orthorhombic Rh₅Mg₂B₄ (Fmmm, orthorhombic), (001) face by an ML model of the study of adsorption in HSE06+D4 (starting from r2SCAN's structures) -> OH adsorption energy (HSE06+D4) -1.49 eV
LaPd4Si2 (Cmmm), (041) surface by an ML model of the study of adsorption in HSE06 (starting from r2SCAN+rVV10's structures) -> H adsorption energy (HSE06) -0.42 eV
NaPd9Zn3 (C2/m), (10-1) surface by ML-r2SCAN -> E_ads(H) from r2SCAN -0.65 eV
trigonal SnSSe (P3m1, trigonal), (112̄0) face by ML-RPBE -> hydrogen adsorption energy calculated with the RPBE functional 0.11 eV
tetragonal Pt₄Mn₅ (I4/mmm, tetragonal), (301) face by ML-r2SCAN -> E_ads(F) from r2SCAN -1.28 eV
rhombohedral Cu₄PdCe (R3m, rhombohedral), (0001) face by ML-r2SCAN -> H₂O adsorption energy (r2SCAN) -0.76 eV
tetragonal IrCa₂Os (P4/mmm, tetragonal), (001) face by an ML model of the study of adsorption in HSE06 (starting from r2SCAN's structures) -> HSE06 adsorption energy of CO -2.03 eV
hexagonal Ir₂Ba₆B (P6̄2m, hexagonal), (112̄1) face by ML-BEEF-vdW, on RPBE's structures -> adsorption energy ΔE_O calculated with the BEEF-vdW functional -2.39 eV